Crystal	Method	Remark	Elastic modulus (E) [GPa]
amorphous (Sc0.93Ga0.07)2O3	ML-r2SCAN+rVV10	a learned potential made the glass	138